Machine-learning estimates, not calculations

2H-AlN, complex formed by carbon substituting for aluminum and yttrium substituting for aluminum (CAl–YAl) by surrogate HSE06 -> binding energy Eb (isolated defects minus complex) for C_{Al}⁰ + Y_{Al}⁰ ⇌ (C_{Al}-Y_{Al})⁰ 0.87 eV
cassiterite (SnO2), complex formed by yttrium substituting for tin and zinc substituting for tin (YSn–ZnSn) by ML-HSE06 -> binding energy Eb (isolated defects minus complex) for p-type limit, EF = Ev 0.87 eV
hexagonal GaN, complex formed by hafnium substituting for gallium and interstitial beryllium (Hf_{Ga}–Be_{i}) by ML-HSE06 -> binding energy Eb (isolated defects minus complex) for Hf_{Ga}⁺ + Be_{i}²⁺ ⇌ (Hf_{Ga}-Be_{i})³⁺ -0.89 eV
zincblende Si0.5Ge0.5, complex formed by sulfur substituting for germanium and antimony substituting for germanium (SGe–SbGe), an ordered alloy by ML-estimated HSE06 -> binding energy Eb (isolated defects minus complex) for neutral pair from neutral constituents 0.42 eV
zincblende ZnSe in F-43m, migration of the fluorine interstitial, 1+ charge state by ML-estimated HSE06 -> migration barrier 1.55 eV
β-Si3N4 in P63/m, In on Si's site next to interstitial O by estimated HSE06 (remark: shallow levels aren't counted) -> (-/0) acceptor level below the conduction band 4.86 eV
3C-SiC in F-43m, Ge on C's site next to Pd on C's site by ML-predicted HSE06 -> binding energy Eb (isolated defects minus complex) for neutral pair from neutral constituents 0.13 eV
h-BN in P63/mmc, P on N's site next to interstitial O by ML-estimated HSE06 -> binding energy Eb (isolated defects minus complex) for p-type limit, EF = Ev 3.51 eV
zincblende BAs in F-43m, diffusion of the Zr_{B}-V_{B} complex, neutral charge state by ML-estimated r2SCAN -> migration barrier 3.9 eV
zircon-type ZrSiO4 in I41/amd, migration of the beryllium interstitial, 2+ charge state by ML-predicted r2SCAN -> migration barrier 0.4 eV
B4 ZnO, complex formed by tin substituting for zinc and interstitial lithium (Sn_{Zn}–Li_{i}) by ML-predicted HSE06 -> binding energy Eb (isolated defects minus complex) for Sn_{Zn}⁺ + Li_{i}⁺ + e⁻ ⇌ (Sn_{Zn}-Li_{i})⁺ 0.06 eV
monoclinic ZrO2 in P21/c, complex formed by gallium substituting for oxygen and niobium substituting for zirconium (GaO–NbZr) by estimated HSE06 -> binding energy Eb (isolated defects minus complex) for Ga_{O}⁺ + Nb_{Zr}⁺ ⇌ (Ga_{O}-Nb_{Zr})²⁺ 0.62 eV
zincblende ZnS in F-43m, diffusion of the W_{Zn}-V_{Zn} complex, 2+ charge state by estimated r2SCAN -> migration barrier 2 eV
GaAs in F-43m, Cr migration by the interstitial mechanism, zinc-blende, charge +2 by surrogate HSE06 -> migration barrier 0.74 eV
fluorite-type CaF2 in Fm-3m, diffusion of the N_{F}-V_{F} complex, 1- charge state by ML-predicted HSE06 -> migration barrier 1.42 eV
beta-Ga2O3 in C2/m, complex formed by carbon substituting for oxygen and phosphorus substituting for oxygen (CO–PO) by ML-estimated HSE06 (remark: shallow levels aren't counted) -> (+/3+) transition level above the valence band 2.36 eV
Si-I, complex formed by germanium at a substitutional site and interstitial manganese (Ge_{Si}–Mn_{i}) by surrogate HSE06 (remark: shallow levels aren't counted) -> (+/2+) double donor level above the valence band 0.34 eV
Ge in Fd-3m, Se migration by the interstitial mechanism, diamond-cubic, charge 0 by ML-r2SCAN -> migration barrier 1.3 eV
zinc-blende CdTe in F-43m, Na on Cd's site next to Ti on Cd's site by ML-predicted HSE06 -> binding energy Eb (isolated defects minus complex) for Na_{Cd}⁻ + Ti_{Cd}⁰ ⇌ (Na_{Cd}-Ti_{Cd})⁻ 0.06 eV
monoclinic HfO2, complex formed by fluorine substituting for oxygen and interstitial iron (F_{O}–Fe_{i}) by estimated HSE06 (remark: shallow levels aren't counted) -> (+/2+) double donor level above the valence band 3.28 eV
rutile GeO2, complex formed by interstitial hydrogen and interstitial manganese (H_{i}–Mn_{i}) by estimated HSE06 -> binding energy Eb (isolated defects minus complex) for H_{i}⁺ + Mn_{i}⁰ + e⁻ ⇌ (H_{i}-Mn_{i})⁰ 0.67 eV
2H-WSe2, complex formed by chlorine substituting for selenium and interstitial iron (Cl_{Se}–Fe_{i}) by ML-HSE06 (remark: shallow levels aren't counted) -> (0/+) donor level above the valence band 1.28 eV
GaP in F-43m, Hf migration by the interstitial mechanism, zinc-blende, charge +1 by ML-estimated r2SCAN -> migration barrier 1.75 eV
rhombohedral YOF in R-3m, migration of the tantalum interstitial, 5+ charge state by surrogate r2SCAN -> migration barrier 2.37 eV
alpha-Al2O3 in R-3c, complex formed by manganese substituting for aluminum and silicon substituting for aluminum (MnAl–SiAl) by estimated HSE06 (remark: shallow levels aren't counted) -> (2+/3+) triple donor level above the valence band 0.34 eV
W in Im-3m, P migration by the vacancy mechanism, bcc, on W's site, paired with a vacancy of W by estimated r2SCAN -> migration barrier 1.98 eV
hexagonal La2O3, complex formed by nitrogen substituting for oxygen and tungsten substituting for lanthanum (NO–WLa) by ML-HSE06 -> binding energy Eb (isolated defects minus complex) for N_{O}⁻ + W_{La}³⁺ ⇌ (N_{O}-W_{La})²⁺ 1.7 eV
wurtzite BeO, complex formed by carbon substituting for oxygen and interstitial lithium (C_{O}–Li_{i}) by ML-estimated HSE06 -> binding energy Eb (isolated defects minus complex) for neutral pair from neutral constituents 6.18 eV
alpha-quartz SiO2 in P3221, vacancy of O next to interstitial C by ML-HSE06 -> binding energy Eb (isolated defects minus complex) for V_{O}⁰ + C_{i}⁺ ⇌ (V_{O}-C_{i})⁺ 2.08 eV
ZB InP, complex formed by potassium substituting for indium and zinc substituting for indium (KIn–ZnIn) by estimated HSE06 (remark: shallow levels aren't counted) -> (-/+) transition level above the valence band 0.23 eV
CuAu-I ordered In0.5Ga0.5As in P-4m2, complex formed by interstitial iron and a gallium interstitial (Fe_{i}–Ga_{i}), an ordered alloy by surrogate HSE06 -> binding energy Eb (isolated defects minus complex) for n-type limit, EF = Ec 0.39 eV
hafnon (HfSiO4), complex formed by bromine substituting for oxygen and lutetium substituting for hafnium (BrO–LuHf) by surrogate HSE06 (remark: shallow levels aren't counted) -> (0/+) donor level above the valence band 0.8 eV